Rough figures, taken from calculations and perturbed at random

{"formula": "Y3Al5O12", "sg": "Ia-3d", "case": "Cl atom at an interstitial site carrying total charge +1, garnet", "xc": "approximate r2SCAN", "migration energy (in all three dimensions) [eV]": 1.28}
{"formula": "4H-SiC", "case": "complex of an O atom occupying a C site and interstitial N", "xc": "approximate HSE06", "remark": "O_C–N_i(0) can rearrange into a lower defect; O_C–N_i can rearrange into a lower defect; N_i can rearrange into a lower defect", "neutral complex dissociation energy [eV]": 3.24}
{"formula": "polar orthorhombic HfO2", "case": "Ta replacing a Hf atom beside a Sr atom occupying a Hf site", "xc": "approximate HSE06", "remark": "some electrons of Sr_Hf–Ta_Hf(-5) may be the host's own; Sr_Hf–Ta_Hf(-5) may not be converged; some electrons of Sr_Hf–Ta_Hf(-6) may be the host's own; Sr_Hf–Ta_Hf(-6) may not be converged", "-5/-6 thermodynamic level (from VBM) [eV]": 5.72}
{"formula": "diamond-cubic Ge", "sg": "Fd-3m", "case": "Sn on Ge's site next to interstitial O", "xc": "approximate HSE06", "binding energy for E_F pinned at the conduction band's bottom [eV]": -0.45}
{"formula": "MgO", "sg": "Fm-3m", "case": "vacancy on the O sublattice adjacent to a single Sc atom replacing Mg", "xc": "approximate HSE06", "stabilization energy of the pair in Sc_Mg(+1) + v_O(+2) → Sc_Mg–v_O(+3) [eV]": -1.1}
{"formula": "zinc-blende GaAs", "case": "substitutional C on the As site with the B_Ga substitutional defect as its nearest neighbour", "xc": "approximate HSE06", "binding energy (positive if they attract) (Fermi level at mid-gap) [eV]": -0.47}
{"formula": "α-Al2O3", "case": "C atom occupying an O site next to Si replacing an Al atom", "xc": "approximate HSE06", "ε(0/-1) − E_V [eV]": 4.93}
{"formula": "rutile GeO2", "case": "F_O–V_O pair, q = +3", "xc": "approximate r2SCAN", "remark": "The guest and the vacancy have formal charges of one sign, so they may repel, and be kept together only by the definition", "long-range migration barrier (along [0 0 1]) [eV]": 1.84}
{"formula": "La2O3", "sg": "P-3m1", "case": "interstitial N atoms [-3], hexagonal", "xc": "approximate r2SCAN", "migration barrier (within the (0 0 1) plane) [eV]": 0.94}
{"formula": "wurtzite GaN", "case": "nearest-neighbour pair of a single Ga vacancy and one B atom in place of a host Ga atom", "xc": "approximate HSE06", "remark": "B_Ga–v_Ga can rearrange into a lower defect", "reaction energy gain for B_Ga(0) + v_Ga(-2) → B_Ga–v_Ga(-2) [eV]": 0.35}
{"formula": "Ag", "sg": "Fm-3m", "case": "vacancy-assisted Ga on Ag sites (with V_Ag), fcc", "xc": "approximate r2SCAN", "energy barrier for diffusion (excluding formation) (in all three dimensions) [eV]": 0.54}
{"formula": "fluorite CaF2", "case": "O occupying one F site directly beside O substituting for F", "xc": "approximate HSE06", "Fermi-level-dependent binding energy at the conduction band's bottom [eV]": -0.28}
{"formula": "β-Ga2O3", "case": "complex of Al in place of one Ga atom and an extra, interstitial Ga atom", "xc": "approximate HSE06", "charge-neutral pair binding energy [eV]": -0.28}
{"formula": "tetragonal SrTiO3", "case": "Al-on-Ti substitution and a vacancy left by a missing Sr atom side by side", "xc": "approximate HSE06", "remark": "sensitive to the host's soft mode; the perfect host can distort, which the reference lacks", "binding energy of the complex formed via Al_Ti(-1) + v_Sr(-2) → Al_Ti–v_Sr(-3) [eV]": -0.56}
{"formula": "bulk hexagonal BN", "case": "N vacancy and B substituting for N on neighbouring sites", "xc": "approximate HSE06", "remark": "B_N–v_N(-2) has rearranged away from the named sites", "complex binding energy, B_N(-1) + v_N(-1) → B_N–v_N(-2) [eV]": 0.97}
{"formula": "β-Si3N4", "sg": "P63/m", "case": "1NN complex of the Si vacancy with the Ti_Si substitutional defect", "xc": "approximate HSE06", "remark": "Ti_Si–v_Si(-4) may not be converged; Ti_Si–v_Si can rearrange into a lower defect; v_Si(-4) may not be converged; v_Si can rearrange into a lower defect", "binding energy associated with Ti_Si(0) + v_Si(-4) → Ti_Si–v_Si(-4) [eV]": 1.65}
{"formula": "cubic In2O3", "case": "H_i defect adjacent to an interstitial O atom", "xc": "approximate HSE06", "binding energy (positive if they attract) (between neutral defects) [eV]": 0.2}
{"formula": "HfZrO4", "sg": "Pc", "case": "complex of W at a Hf site and a vacancy on the O site, an ordered alloy", "xc": "approximate HSE06", "binding energy (positive if they attract) (W_Hf(0) + v_O(0) → W_Hf–v_O(0)) [eV]": 0.86}
{"formula": "molybdenite (MoS2)", "sg": "P63/mmc", "case": "nearest-neighbor pair of the Mo vacancy and substitutional Se on the S sublattice", "xc": "approximate HSE06", "remark": "Se_S–v_Mo(-3) may not be converged", "transition level below conduction band (-2/-3) [eV]": -0.18}
{"formula": "monoclinic ZrO2", "case": "interstitial H adjacent to a single C atom replacing O", "xc": "approximate HSE06", "remark": "C_O–H_i(+7) may not be converged; C_O–H_i(+5) may not be converged", "transition level for +7/+5 relative to the VBM [eV]": 1.99}